Calculated results with some random noise added

At the approximate HSE06 level, Ga on Si's site next to S on C's site in 4H-SiC in P63mc shows a binding energy Eb for Ga_Si[1−] + S_C[1+] ⇌ (Ga_Si–S_C)[0] (> 0 is attractive) of 0.88 eV.
At the approximate HSE06 level, Ga on As's site next to interstitial Li in zinc-blende GaAs in F-43m shows a binding energy Eb for Fermi level at the conduction band minimum (> 0 is attractive) of 0.95 eV.
At the approximate HSE06 level, a complex of a N-on-O substitution and a C-on-O substitution in hafnia in #29 shows a binding energy Eb for C_O[1+] + N_O[1−] ⇌ (C_O–N_O)[0] (> 0 is attractive) of 2.13 eV.
At the approximate HSE06 level, a complex of an O self-interstitial and a Sn-on-Ga substitution in β-gallium(III) oxide in #12 shows a binding energy Eb for Sn_Ga[1+] + O_i[2−] ⇌ (Sn_Ga–O_i)[1−] (> 0 is attractive) of 0.79 eV.
According to approximate r²SCAN, Sn-vacancy-assisted migration of Sn-site Sr in rutile tin dioxide (-6 charge state) (remark: The guest and the vacancy have formal charges of one sign, so they may repel, and be kept together only by the definition) has an energy barrier for three-dimensional migration of 2.78 eV.
At the approximate HSE06 level, a complex of a W-on-Mo substitution and a Se-on-S substitution in 2H-molybdenum disulphide in #194 shows a binding energy Eb for neutral pair from neutral constituents (> 0 is attractive) of 0.15 eV.
According to approximate HSE06, C on P's site next to O on P's site in zinc-blende InP in F-43m has a binding energy Eb for C_P[1−] + O_P[1+] ⇌ (C_P–O_P)[0] (> 0 is attractive) of 0.25 eV.
According to approximate HSE06, a complex of a Mg-on-Ti substitution and an Al-on-Ti substitution in rutile (titanium dioxide) (remark: sensitive to the host's soft mode; the host may rearrange around Al_Ti–Mg_Ti(+1)) has an E(1+/0) - E_VBM of 0.5 eV.
According to approximate HSE06, a complex of a vacant Al site and a Te-on-As substitution in cubic aluminum arsenide has an E(1+/0) - E_VBM of 0.76 eV.
According to approximate r²SCAN, F migration by the vacancy mechanism in ZrO2 in P42/nmc (tetragonal, on O's site, paired with a vacancy of O, charge +3) (remark: The guest and the vacancy have formal charges of one sign, so they may repel, and be kept together only by the definition) has an Em in the (0 0 1) plane of 0.76 eV.
According to approximate HSE06, a complex of a Sc-on-Al substitution and a Li-on-Al substitution in wurtzite aluminum nitride in #186 has a binding energy Eb for Li_Al[1+] + Sc_Al[0] ⇌ (Li_Al–Sc_Al)[1+] (> 0 is attractive) of -0.15 eV.
According to approximate HSE06, Au_i migration in corundum aluminum oxide (+1 charge state) has an energy barrier for three-dimensional migration of 1.15 eV.
According to approximate r²SCAN, Mn migration by the interstitial mechanism in HfZrO4 in Pc (ordered ferroelectric, charge 0, unpaired electrons: 1) (remark: If the spin changes on the way, to 3 unpaired electrons, the barrier in r2SCAN could be as low as 1.76 eV; If the spin changes on the way, to 3 unpaired electrons, the barrier in HSE06 could be as low as 1.50 eV) has an E_mig along [1 0 0] of 2.38 eV.
According to approximate HSE06, Cu migration by the interstitial mechanism in ZrSiO4 in I41/amd (zircon-type, charge +2, unpaired electrons: 1) has an E_mig along [0 0 1] of 0.59 eV.
At the approximate r²SCAN level, Pt migration by the interstitial mechanism in In2O3 in Ia-3 (bixbyite, charge +2) (remark: r2SCAN's barrier changed by +0.32 eV from the smaller supercell to the larger, so it may not be converged in the cell's size) shows an energy barrier for three-dimensional migration of 1.18 eV.
At the approximate HSE06 level, In on Cd's site next to In on Cd's site in zinc-blende CdTe in F-43m shows a binding energy Eb for In_Cd[1+] + In_Cd[1+] ⇌ (In_Cd–In_Cd)[2+] (> 0 is attractive) of -0.34 eV.
According to approximate r²SCAN, N_i migration in bulk 2H-tungsten diselenide (-1 charge state) has an Em in the (0 0 1) plane of 2.65 eV.
At the approximate HSE06 level, Mo_i migration in wurtzite gallium nitride (+3 charge state, unpaired electrons: 3) (remark: If the spin changes on the way, to 1 unpaired electrons, the barrier in r2SCAN could be as low as 1.70 eV; If the spin changes on the way, to 1 unpaired electrons, the barrier in HSE06 could be as low as 1.93 eV) shows an Em in the (0 0 1) plane of 2.18 eV.
At the approximate HSE06 level, C on N's site next to Mg on Si's site in beta-Si3N4 in P63/m (remark: C_N–Mg_Si can rearrange into a lower defect) shows an E_CBM - E(1−/2−) of 2.92 eV.
At the approximate HSE06 level, a complex of a vacant O site and a N-on-O substitution in alpha-tin monoxide in #129 shows an E(1+/1−) - E_VBM of 0.94 eV.
At the approximate HSE06 level, a complex of a H interstitial defect and a vacant La site in hexagonal lanthana in #164 (remark: the host may rearrange around v_La–H_i(+1); the host may rearrange around v_La(0)) shows a binding energy Eb for Vac_La[0] + H_i[1+] ⇌ (Vac_La–H_i)[1+] (> 0 is attractive) of 1.06 eV.
At the approximate r²SCAN level, Zn_i migration in wurtzite beryllium oxide (neutral) shows an Em in the (0 0 1) plane of 1.15 eV.
At the approximate HSE06 level, Y-vacancy-assisted migration of Y-site La in bixbyite yttria (-3 charge state) shows an energy barrier for three-dimensional migration of 2.62 eV.
According to approximate HSE06, a complex of a vacant Ga site and a Te-on-P substitution in zinc-blende gallium phosphide has an E(1−/2−) - E_VBM of 0.85 eV.